None of the values below was calculated or measured; each is a machine-learned estimate of what the named method would yield. Some random noise has been added.

For the pairing energy (energy cost of separating the pair) for neutral pair from neutral constituents of a defect pair of a Bi atom occupying a N lattice site and interstitial O in beta-Si₃N₄, surrogate hybrid DFT (HSE06) yields about 4.26 eV.
Question: For the complex formed by Au incorporated on the N sublattice and an Ag interstitial defect in Si2N2O (#36), what is the pair binding energy (positive means attraction) for neutral defects in surrogate hybrid DFT (HSE06)? Answer: about 3.0 eV.
Our surrogate hybrid DFT (HSE06) estimate of the binding energy for neutral pair from neutral constituents (isolated defects minus complex) for a P–Mo defect pair (P<sub>Si</sub>–Mo<sub>i</sub>) in zircon-type O<sub>4</sub>SiZr is 0.7 eV.
For Al_Si–Fe_i in 3C-silicon carbide (F-43m), we find the surrogate hybrid DFT (HSE06) binding energy (neutral defects, positive means attraction) to be 2.8 eV.
Question: For an extra Al atom on the monolayer with Te at a site normally held by S as its nearest neighbour in 1L-MoS2, what is the pair dissociation energy (energy needed to split the neutral pair into isolated neutral defects) in surrogate hybrid DFT (HSE06)? Answer: 0.6 eV.
The short answer is that the surrogate hybrid DFT (HSE06) binding energy (positive if they attract) (between neutral defects) for B on In's site next to Cu on In's site in bixbyite In2O3 (Ia-3) is 0.8 eV.
For As on Al's site next to Se on O's site in theta-Al2O3 (C2/m), the binding energy (positive if they attract) (between neutral defects) at the surrogate hybrid DFT (HSE06) level of theory is 0.76 eV.
The pair binding energy (neutral defects, isolated defects minus complex) obtained with surrogate hybrid DFT (HSE06) for O on N's site next to interstitial O in beta-Si3N4 (P63/m) is 3.5 eV.
The surrogate hybrid DFT (HSE06) number for the binding energy (positive if they attract) (between neutral defects) of W on Cd's site next to interstitial Ru in zinc-blende CdTe (F-43m) is about 2.11 eV.
The surrogate hybrid DFT (HSE06) data give the pairing energy (neutral defects, positive = bound) for Sc on B's site next to interstitial Nb in cubic BAs (F-43m) as 2.4 eV.
